Machine-learning estimates, not calculations

* TbZn(100) (Pm-3m) deposited on NaYS₂(0001) (R-3m): ML-predicted r2SCAN+rVV10 (remark: this method failed a lab check: work of separation) work of separation 0.86 J/m²